These calculated values have been blurred a little, so none is exact

Diffusion of interstitial B in Cu2O (Pn-3m) (cuprite, +1 charge state) was studied in approximate r2SCAN (remark: The r2SCAN search in the smaller supercell gave a path whose top lies 0.4 eV above this path's highest saddle in that same cell; At the lowest form or the saddle a carrier is only weakly bound, and spreads over much of the supercell; The lowest form's or the saddle's largest moves, in the smaller cell and then in HSE06, add up to over 0.8 Å, so HSE06's value is less sure), where its 3D migration energy barrier E_m equals 1.31 eV. Sc_Ga–Be_i in α-GaN was studied in approximate HSE06 (remark: at or just beyond a band edge in HSE06), where its trap level E_t − E_v (2+/+) equals 3.38 eV.